ML estimates for possibly hypothetical materials (not first-principles results):

We ran ML-r²SCAN on MgFe4Se7 [R3] and found that its ρ_calc is 4.65 g/cm^3.

We ran ML-r²SCAN on Ca3La10Eu2Co5 [R-3m] and found that its imaginary part of the interband dielectric function at 0.5 eV is 66.

When La8Ni4Pt [R-3m] is calculated with ML-r²SCAN, the vl is 2.68 km/s.

When RuGeSnO6 [P42nm] is calculated with ML-r²SCAN, the effective electron mass in the c direction is 8.8 m_e.

We ran ML-r²SCAN on YGa3B2 [P6/mmm] and found that its ν is 0.241.

When NaMg(SO4)F [C2/c] is calculated with ML-r2SCAN+U, the electron DOS mass mde is 0.52 m_e.

We ran ML-r2SCAN shifted to the HSE06 gap on Ba3Gd2WO9 [R3m] and found that its n∞ is 2.05.

When Li4MnN2 [P-1] is calculated with ML-r²SCAN, the estimated Eg^dir is 0.47 eV.

We ran ML-r²SCAN on La8Y [I4/mmm] and found that its unscreened intraband plasma energy is 3.56 eV.

When Mg4NiAg3 [P4/mmm] is calculated with ML-r²SCAN, the opaque-surface solar absorptance α_sol is 21.4 %.

We ran ML-r2SCAN+rVV10 shifted to the HSE06 gap on KNaGa2Cl8 [R-3] and found that its refractive index at a wavelength of 589 nm is 1.69.

We ran ML-r2SCAN+U+rVV10 on NiMnO2 [P1] and found that its maximum local magnetic moment is 4.0 μ_B.